Estimates for ideal, clean interfaces

* Hf₃Ge₂(110) deposited on LaCu₂(0001): surrogate r2SCAN+rVV10 work of separation 3.53 J m⁻²
* niobium(110) deposited on zirconium monosulfide (001): surrogate r2SCAN+rVV10 work of separation 2.46 J m⁻²
* nickel antimonide (10-10) deposited on silicon(111): surrogate r2SCAN+rVV10 (remark: this method failed a lab check: work of separation) work of separation 1.81 J m⁻²
* cobalt disilicide (111) deposited on zirconium diboride (10-11): surrogate r2SCAN+rVV10 work of separation 3.03 J m⁻²
* rhodium monotelluride (10-10) deposited on magnesium silicide (110): surrogate r2SCAN+rVV10 (remark: this method failed a lab check: work of separation) work of separation 1.17 J m⁻²
* Cmc21 Mg2PN3(100) on P-6m2 GaSe(0001): surrogate r2SCAN+rVV10 work of separation 0.34 J m⁻²
* Fd-3m LaMg2(111) on P63/mmc Ti2GaC(0001): surrogate r2SCAN+rVV10 work of separation 2.92 J m⁻²
* trivanadium silicide (100) deposited on strontium tungstate (001): surrogate r2SCAN+rVV10 (remark: this method failed a lab check: work of separation) work of separation 1.49 J m⁻²
* Ti₅Al₂C₃(0001) deposited on Pt₂B(0001): surrogate r2SCAN+rVV10 work of separation 6.09 J m⁻²
* Y(0001) on BaO-ended BaSnO3(001) (cubic perovskite structure): surrogate r2SCAN+rVV10 (remark: this method failed a lab check: a work of adhesion's change between two substrates) work of separation 1.32 J m⁻²
* ruthenium(10-11) deposited on bismuth oxyselenide (112): surrogate r2SCAN+rVV10 (remark: this method failed a lab check: work of separation) work of separation 2.13 J m⁻²
* Ti₂AlC(0001) deposited on IrGe(011): surrogate r2SCAN+rVV10 work of separation 4.37 J m⁻²